Estimated by a model fitted to DFT

Within estimated HSE06, a strontium atom occupying a gallium site beside phosphorus replacing a nitrogen atom in wurtzite GaN (remark: shallow levels aren't counted) is found to have a CBM-referenced depth of ε(0/-1) of 2.01 eV.
Within ML-estimated HSE06, the +2 state of Ru_i in Al2O3 (θ-phase) is found to have a migration enthalpy of 1.42 eV.
The V_Si-Co_i complex in 4H-SiC was studied in surrogate HSE06, where its binding energy for E_F pinned at the valence band's top equals 2.4 eV.
Within surrogate HSE06, an I atom occupying an O site next to a V_Hf vacancy in monoclinic HfO2 in P21/c (remark: shallow levels aren't counted) is found to have a +5/+3 charge-state transition energy above the VBM of 0.57 eV.
The Cr interstitial directly beside substitutional W on the Ga site in monoclinic Ga2O3 was studied in surrogate HSE06 (remark: shallow levels aren't counted), where its ε(+3/+2) referenced to the valence band edge equals 2.27 eV.
Within ML-HSE06, the Na-on-B substitution with O at an interstitial site as its nearest neighbour in bulk hexagonal BN (remark: shallow levels aren't counted) is found to have a E(-2/-4) − E_VBM of 4.81 eV.
Sc occupying one Zr site next to one B atom in place of a host Zr atom in baddeleyite (ZrO2) was studied in ML-HSE06, where its binding energy for B_Zr(+1) + Sc_Zr(0) → B_Zr–Sc_Zr(+1) equals 1.13 eV.
Within estimated HSE06, Be on Mo's site next to In on Mo's site in molybdenite (MoS2) in P63/mmc (remark: shallow levels aren't counted) is found to have a ε(-1/-2) measured down from the conduction band edge of 1 eV.
A complex of Sc substituting for Si and Ca at a site normally held by Si at nearest-neighbour separation in β-Si3N4 was studied in ML-estimated HSE06 (remark: shallow levels aren't counted), where its transition level below conduction band (0/-1) equals 4.79 eV.
Within ML-HSE06, Ag on Si's site next to H on Si's site in silicon (remark: shallow levels aren't counted) is found to have a position of the -1/-2 level above the VBM of 1 eV.
Within ML-predicted HSE06, a missing silicon atom beside chlorine in place of one oxygen atom in hafnon, HfSiO4 is found to have a binding energy (attraction positive) for Cl_O(+1) + v_Si(-4) → Cl_O–v_Si(-3) of 3.99 eV.
Boron on the hafnium site next to substitutional carbon on the zirconium sublattice in Hf0.5Zr0.5O2 in hafnia's polar orthorhombic form, with Hf and Zr in alternate (001) planes was studied in ML-estimated HSE06 (remark: shallow levels aren't counted), where its +1/0 level, VBM-referenced equals 1.18 eV.
Within surrogate HSE06, the Be_Si-Na_Si complex in α-quartz SiO2 (remark: shallow levels aren't counted) is found to have a (-3/-4) level measured from the valence band maximum of 4.84 eV.
Within ML-r2SCAN, In_int^+1 in ZnO (wurtzite) is found to have a migration barrier of 0.87 eV.
The Se_Mo-V_Mo pair in Mo in Im-3m (bcc) was studied in ML-predicted r2SCAN, where its migration barrier equals 1.6 eV.
Within ML-predicted HSE06, the 1NN complex of a single Mg atom replacing In with the S_O substitutional defect in bixbyite In2O3 (remark: shallow levels aren't counted) is found to have a thermodynamic charge transition level (+3/+1) from the valence band of 1.4 eV.